Predictions of a model fitted to DFT (not simulated directly)

CoIr (I4₁/amd, No. 141) / ML-DFT (r2SCAN) / predicted electronic band gap: 0.00 eV
ZnSbTeO₆ (P3̄1c, No. 163) / ML-r2SCAN+U / predicted electronic band gap: 0.00 eV
RbTlNp₂Cl₈ (P2/m, No. 10) / ML-r2SCAN+rVV10 / predicted electronic band gap: 1.70 eV
NaCo₂O₄ (I4₁/amd, No. 141) / ML-r2SCAN+U / predicted electronic band gap: 1.35 eV
Sc₂Rh₃Zn (P6̄m2, No. 187) / ML-DFT (r2SCAN) / predicted electronic band gap: 0.00 eV
Ra5Ru2O12 (P4/mcc) / ML-DFT (r2SCAN) / predicted electronic band gap: 0.00 eV
La₃Pt₂Si₃ (Cmcm, No. 63) / ML-DFT (r2SCAN) / predicted electronic band gap: 0.00 eV
Sr₄CrSi₂SnW₂O₁₄ (P4/mmm, No. 123) / ML-r2SCAN+U / predicted electronic band gap: 0.27 eV
CsHf2Zr4Bi3Te6 (P2/m) / ML-DFT-PBEsol / predicted electronic band gap: 0.00 eV
Na₅MgAg₃Sb₆As₂ (P4/mmm, No. 123) / ML-r2SCAN+rVV10 / predicted electronic band gap: 0.00 eV
Hf₃TaMo₂TcNiC₄ (P4mm, No. 99) / ML-DFT-PBEsol / predicted electronic band gap: 0.00 eV
Sr₃TbYS₆ (R3̄c, No. 167) / ML-r2SCAN+rVV10 (remark: 4f levels left out) / predicted electronic band gap: 2.82 eV